Machine-learning estimates, not calculations

Task: estimate the ML-estimated hybrid DFT (HSE06) result for an aluminum–nickel defect pair (Al_{C}–Niᵢ) in 4H-SiC (space group P6₃mc, #186) (remark: shallow levels aren't counted).
Answer: transition level above valence band (+2/+1) 0.36 eV

Q: What does surrogate hybrid DFT (HSE06) give for vacancy-assisted diffusion of substitutional iron on hafnium sites in HfO₂ (space group P2₁/c, #14) (monoclinic, q = -3)?
A: The migration barrier is 3.09 eV.